tetragonal Bi3Sr2Ra2F17 (No. 84)
functional: ML-r²SCAN shifted to the HSE06 gap
refractive index at long wavelengths: 1.7

BaTeO3 (C2)
functional: ML-r²SCAN shifted to the HSE06 gap
refractive index at long wavelengths: 1.8

orthorhombic SnNd4O8 (No. 62)
functional: ML-r²SCAN shifted to the HSE06 gap
refractive index at long wavelengths: 2.0

orthorhombic BiScSe3O9 (No. 19)
functional: ML-r²SCAN shifted to the HSE06 gap
refractive index at long wavelengths: 1.9

SrAgTeF (R-3m)
functional: ML-r²SCAN+rVV10 shifted to the HSE06 gap
refractive index at long wavelengths: 2.4

monoclinic NiLu2O4 (No. 15)
functional: ML-r²SCAN+U shifted to the HSE06 gap
refractive index at long wavelengths: 2.0

CrBiO2F6 (P-1)
functional: ML-r²SCAN+U+rVV10 shifted to the HSE06 gap
refractive index at long wavelengths: 1.9

triclinic Sr13H18N2O6 (No. 2)
functional: ML-r²SCAN+rVV10 shifted to the HSE06 gap
refractive index at long wavelengths: 1.8

trigonal OsBaTeO6 (No. 149)
functional: ML-r²SCAN shifted to the HSE06 gap
refractive index at long wavelengths: 2.1

monoclinic H2Np2O7 (No. 12)
functional: ML-r²SCAN shifted to the HSE06 gap
refractive index at long wavelengths: 2.1

trigonal SnLa4Ca2GeO12 (No. 143)
functional: ML-r²SCAN+U shifted to the HSE06 gap
refractive index at long wavelengths: 2.0

triclinic LiTiO5As (No. 2)
functional: ML-r²SCAN shifted to the HSE06 gap
refractive index at long wavelengths: 1.9

Ac4Be3O9 (P21)
functional: ML-r²SCAN shifted to the HSE06 gap
refractive index at long wavelengths: 1.9

triclinic C26H32N4O8Zn (No. 2)
functional: ML-r²SCAN shifted to the HSE06 gap
refractive index at long wavelengths: 1.7

monoclinic C11H9Cl3O2 (No. 4)
functional: ML-r²SCAN+rVV10 shifted to the HSE06 gap
refractive index at long wavelengths: 1.8

monoclinic K2PtC4N4Cl2 (No. 15)
functional: ML-r²SCAN shifted to the HSE06 gap
refractive index at long wavelengths: 1.7

Rb2CaF5 (C2/c)
functional: ML-r²SCAN shifted to the HSE06 gap
refractive index at long wavelengths: 1.48

orthorhombic Zn5Be10Te2Se12S (No. 44)
functional: ML-r²SCAN+rVV10 shifted to the HSE06 gap
refractive index at long wavelengths: 2.4

C7H6PNO4 (C2/c)
functional: ML-r²SCAN+rVV10 shifted to the HSE06 gap
refractive index at long wavelengths: 1.7

orthorhombic Pb2GeO4 (No. 62)
functional: ML-r²SCAN shifted to the HSE06 gap
refractive index at long wavelengths: 2.1

triclinic C12H13N3S (No. 2)
functional: ML-r²SCAN+rVV10 shifted to the HSE06 gap
refractive index at long wavelengths: 1.8

cubic AmLuRa2O6 (No. 225)
functional: ML-r²SCAN shifted to the HSE06 gap
refractive index at long wavelengths: 2.1

Zr2N2Se (Immm)
functional: ML-r²SCAN shifted to the HSE06 gap
refractive index at long wavelengths: 2.8

monoclinic C6H6O4S4 (No. 12)
functional: ML-r²SCAN+rVV10 shifted to the HSE06 gap
refractive index at long wavelengths: 1.9